Estimates for ideal, clean interfaces

P213 CoSi(110) on Im-3m Na(110) by ML-predicted r2SCAN+rVV10 => W_sep 1.52 J/m²
film of R-3m LiPb(11-20) on R-3m Th3N4(0001) by ML-predicted r2SCAN+rVV10 (remark: this method failed a lab check: work of separation) => W_sep 0.98 J/m²
film of P6_3/mmc NiAs(10-10) on P4_2/mnm V8N(110) by ML-predicted r2SCAN+rVV10 => W_sep 4.03 J/m²
Pm-3m TbHg(111) on Fm-3m ThN(100) by ML-predicted r2SCAN+rVV10 => W_sep 2.02 J/m²
I41/amd YPO4(110) on P63mc AlN(10-10) by ML-predicted r2SCAN+rVV10 => W_sep 1.19 J/m²
film of Im-3m Nb(110) on Im-3m K(100) by ML-predicted r2SCAN+rVV10 => W_sep 0.78 J/m²
andalusite-type Al2SiO5(001) with a Rh(111) overlayer by ML-predicted r2SCAN+rVV10 (remark: this method failed a lab check: a work of adhesion's change between two substrates) => W_sep 1.05 J/m²
film of Pnma ZrGe(010) on P4_132 Nb3Al2C(100) by ML-predicted r2SCAN+rVV10 => W_sep 3.1 J/m²
film of I4_1md NbP(001) on I4/mcm Ta2B(101) by ML-predicted r2SCAN+rVV10 => W_sep 4.67 J/m²
film of I4_1/a SrZnF4(001) on P-31m SrSb2O6(10-12) by ML-predicted r2SCAN+rVV10 => W_sep 1.31 J/m²
film of P4/nmm NdOBr(001) on Pnma BiCuS2(001) by ML-predicted r2SCAN+rVV10 => W_sep 0.28 J/m²
film of P4_2/mnm MnF2(100) on P2_1/c Ca3WO6(10-1) by ML-predicted r2SCAN+rVV10 => W_sep 1.56 J/m²
P-3m1 TiTe2(0001) on Cmcm FeAl6(001) by ML-predicted r2SCAN+rVV10 => W_sep 0.85 J/m²
V(110) on CaWO4(112) (scheelite structure) by ML-predicted r2SCAN+rVV10 (remark: this method failed a lab check: a work of adhesion's change between two substrates) => W_sep 1.75 J/m²
P63/mmc Ho(10-11) on Fm-3m ScN(100) by ML-predicted r2SCAN+rVV10 (remark: this method failed a lab check: work of separation) => W_sep 1.86 J/m²
film of Pm-3m TaIr3(100) on P4_2/n Zr3Ge(100) by ML-predicted r2SCAN+rVV10 => W_sep 5.19 J/m²